Machine-learning estimates, not calculations

Ag(110)/YbSi<sub>2</sub>(11-20) / ML-predicted r²SCAN+rVV10 / work of separation (WoS): 1.72 J/m²